At the ML-HSE06 hybrid DFT level, C24TaB7N32 [P1, #1] shows a mean atomic volume of 14.8 Å³/atom.

According to ML-r2SCANh, TbSnO3F [C2/m] has a mean atomic volume of 13.7 Å³/atom.